{"formula": "Bi3As", "sg": "Pmm2", "xc": "ML-r²SCAN+rVV10", "lowest unscreened intraband plasma energy over electric-field directions [eV]": 1.55}
{"formula": "Ti2Mn13Ir3Pt6", "sg": "P2/m", "xc": "ML-r²SCAN", "lowest-energy plasmon [eV]": 14.3}
{"formula": "BaIrF6", "sg": "Fm-3m", "xc": "ML-r²SCAN", "estimated V(∂Eg^dir/∂V) [eV]": 0.44}
{"formula": "Sr4Al3Cr3Ir2Pt2", "sg": "C2/m", "xc": "ML-r²SCAN", "imaginary dielectric function ε2 (interband only) at 1.25 eV": 21.4}
{"formula": "Ga4Ge4Rh9Au9", "sg": "P6_3mc", "xc": "ML-r²SCAN", "reflectance at 450 nm [%]": 48.4}
{"formula": "lithium fluoride (100)/lead iodide (0001) [4H polytype] junction", "xc": "ML-r²SCAN+rVV10", "dipole potential step across the interface [eV]": -0.09}
{"formula": "Co2MnAlTe4", "sg": "I-42m", "xc": "ML-r²SCAN+rVV10", "lattice vibrational free energy at 100 K [meV/atom]": 21.3}
{"formula": "ZnBaRh4S8", "sg": "I4_1/acd", "xc": "ML-r²SCAN shifted to the HSE06 gap", "α_dir(589 nm) [per μm]": 7.3}
{"formula": "Zr8InCo3Ni24", "sg": "C2/m", "xc": "ML-r²SCAN", "estimated fundamental gap including spin–orbit effects [eV]": 0.00}
{"formula": "CsMgAs", "sg": "P4/nmm", "case": "at 300 K", "xc": "ML-r²SCAN", "τ_median of heat-conducting phonons [ps]": 13.5}
{"formula": "Cs6Te2Se", "sg": "Immm", "xc": "ML-r²SCAN+rVV10", "density of states effective mass for electrons [m_0]": 0.34}
{"formula": "interface between Cu3Au (111) and bixbyite-type scandium oxide (110)", "xc": "ML-r²SCAN+rVV10", "remark": "this method failed a lab check", "wetting angle θ [deg]": 112}